compound; space group; method; result
LiCuO2; P-4m2, tetragonal; ML-r²SCAN+rVV10, averaged at 300 K; direction-averaged hole mass 2.44 m₀
Rb4PaU3Te12; Im-3m; ML-r²SCAN+rVV10; effective mass (holes) 0.51 m₀
Li2MoF6; P42/mnm; ML-r²SCAN+U; effective mass (holes) 12.1 m₀
K2AcPuTe4; P2/m; ML-r²SCAN+rVV10; effective mass (holes) 1.13 m₀
C8H10KNO6S; P21/c, monoclinic; ML-r²SCAN+rVV10; effective mass (holes) 11.7 m₀
C2HLi2ClN2S2; C2/m, monoclinic; ML-r²SCAN+rVV10; effective mass (holes) 3.4 m₀
Ba5Mg4InSb6As; P1; ML-r²SCAN+rVV10; effective mass (holes) 0.56 m₀
Cs2LiCl3; C2/c; ML-r²SCAN+rVV10; effective mass (holes) 6.2 m₀
NaGeNbO5; Cc, monoclinic; ML-r²SCAN+rVV10; effective mass (holes) 3.7 m₀
MgGe2O5; C2/c; ML-r²SCAN; effective mass (holes) 3.12 m₀
AcPF6; Pm, monoclinic; ML-r²SCAN+rVV10; effective mass (holes) 3.6 m₀
Lu2V2O7; C2/m, monoclinic; ML-r²SCAN; effective mass (holes) 4.4 m₀